Estimates for ideal, clean interfaces

At the ML-estimated r2SCAN+rVV10 level, Ni(001) on TiSi2(111) (C54 structure) (remark: this method has passed no lab check, and failed one on pairs that react) shows a work of separation (WoS) of 4.7 J m-2. According to ML-estimated r2SCAN+rVV10, the MgB-terminated MgB2(10−14)–AgMg(110) interface (remark: this method has passed no lab check, and failed one on pairs that react) has a work of separation (WoS) of 1.9 J m-2. According to ML-estimated r2SCAN+rVV10, Al(111) on top of LaSn3(110) has a work of interfacial separation of 1.3 J m-2. According to ML-estimated r2SCAN+rVV10, CuAu(101) on top of TmIn3(100) has a work of interfacial separation of 2.4 J m-2. According to ML-estimated r2SCAN+rVV10, TiB2(10-12) on top of Pd3Sn(110) has a work of interfacial separation of 3.9 J m-2. At the ML-estimated r2SCAN+rVV10 level, Cmcm YGe(001) on Pm-3m BaNbO3(100) shows a work of interfacial separation of 1.8 J m-2. According to ML-estimated r2SCAN+rVV10, PdTe(10-11) on top of TlAgTe(100) (remark: this method failed a lab check: work of separation) has a work of interfacial separation of 0.7 J m-2. According to ML-estimated r2SCAN+rVV10, BaNb4O6(001) on top of Cu2HgSiTe4(001) (remark: this method failed a lab check: work of separation) has a work of interfacial separation of 1 J m-2.